| formula | space group | method | result |
|---|---|---|---|
| cubic NbAg₆Sb₅ | Fm3̄m | ML-DFT (r2SCAN) | DOS at EF 0.43 per eV per atom |
| orthorhombic Y₃InSe₆ | Cmc2₁ | ML-r²SCAN+rVV10 and r²SCAN | longitudinal piezoelectric e constant maximised over direction 0.1 C/m2 |